Output of a DFT surrogate for known or invented materials (not simulated directly)

With ML-r²SCAN shifted to the HSE06 gap, we obtain for monoclinic BeSrAs$_{2}$O$_{7}$ (space group P2$_{1}$/c, no. 14) a η$_{max}$ of an ideal 0.5 μm thick solar cell (direct transitions only) of 0.0 %. With ML-r²SCAN+rVV10 shifted to the HSE06 gap, we obtain for orthorhombic Y$_{2}$B$_{4}$Mo$_{2}$S$_{11}$ (space group Immm, no. 71) a η$_{max}$ of an ideal 0.5 μm thick solar cell (direct transitions only) of 19.5 %. With ML-r²SCAN+rVV10 shifted to the HSE06 gap, we obtain for Cs3Bi2Te6IrCl12 (space group P4/mmm) a η$_{max}$ of an ideal 0.5 μm thick solar cell (direct transitions only) of 21.2 %. With ML-r²SCAN+U+rVV10 shifted to the HSE06 gap, we obtain for monoclinic BaCo$_{4}$Te$_{4}$O$_{12}$Cl$_{2}$ (space group C2/c, no. 15) a η$_{max}$ of an ideal 0.5 μm thick solar cell (direct transitions only) of 0.0 %.